At the ML-DFT (r2SCAN) level, tetragonal CrTi3Si4 [P4/mmm] shows a real part of the relative permittivity at 633 nm of 2.8.

According to ML-DFT (r2SCAN), CaZn2InBa [Imm2] has a real part of the relative permittivity at 633 nm of -6.2.

According to ML-DFT (r2SCAN), tetragonal Pd4LaAs2 [P4_2/mnm] has a real part of the relative permittivity at 633 nm of -2.1.

According to ML-DFT (r2SCAN), orthorhombic FeMnB2 [Pmn2_1] has a real part of the relative permittivity at 633 nm of 0.7.

According to ML-DFT (r2SCAN), tetragonal GaAuPdLa2 [P4/nmm] has a real part of the relative permittivity at 633 nm of -5.8.

At the ML-DFT (r2SCAN) level, Sc3Ag4Mg2 [C2/m] shows a real part of the relative permittivity at 633 nm of -5.6.

According to ML-DFT (r2SCAN), cubic PdCoV6 [Pm-3] has a real part of the relative permittivity at 633 nm of -14.3.

According to ML-DFT (r2SCAN), tetragonal GaNiCaN [P4/m] has a real part of the relative permittivity at 633 nm of 1.2.

According to ML-DFT (r2SCAN), tetragonal BiGa2Mg3 [P4/mmm] has a real part of the relative permittivity at 633 nm of -18.7.

At the ML-DFT (r2SCAN) level, orthorhombic Ga3TiSc [Cmcm] shows a real part of the relative permittivity at 633 nm of 4.2.

At the ML-DFT (r2SCAN) level, monoclinic Ga4Rh2IrAu [Pm] shows a real part of the relative permittivity at 633 nm of -0.4.

According to ML-DFT (r2SCAN), hexagonal Zn3La [P6_3/mmc] has a real part of the relative permittivity at 633 nm of -8.0.

According to ML-DFT (r2SCAN), tetragonal SnAu15Mg4 [P4/mmm] has a real part of the relative permittivity at 633 nm of -13.0.

At the ML-DFT (r2SCAN) level, monoclinic Pt11Ga6ZnBa5 [Pm] shows a real part of the relative permittivity at 633 nm of -2.1.

At the ML-DFT (r2SCAN) level, tetragonal Mo3Sc2GeB2 [I4cm] shows a real part of the relative permittivity at 633 nm of 6.1.

At the ML-DFT (r2SCAN) level, La2Ag3AuFe4 [P-4m2] shows a real part of the relative permittivity at 633 nm of -5.4.

According to ML-DFT (r2SCAN), orthorhombic Sc2MgCBi [Pnnn] has a real part of the relative permittivity at 633 nm of 8.6.

According to ML-DFT (r2SCAN), orthorhombic PtInSi [Pnma] has a real part of the relative permittivity at 633 nm of -2.1.

According to ML-DFT (r2SCAN), monoclinic Rh5Pt6Ag3Ni3Ti2 [C2/m] has a real part of the relative permittivity at 633 nm of -12.4.

At the ML-DFT (r2SCAN) level, monoclinic Al4Ag9Fe2 [C2/m] shows a real part of the relative permittivity at 633 nm of -9.2.

According to ML-DFT (r2SCAN), Ni2RhMo [I4/mmm] has a real part of the relative permittivity at 633 nm of 3.4.

According to ML-DFT (r2SCAN), orthorhombic Rh4ZrSc [Pmmm] has a real part of the relative permittivity at 633 nm of -2.8.

At the ML-DFT (r2SCAN) level, rhombohedral Pd2Sr3 [R-3] shows a real part of the relative permittivity at 633 nm of -3.7.

According to ML-DFT (r2SCAN), orthorhombic CoScP [Imma] has a real part of the relative permittivity at 633 nm of 4.5.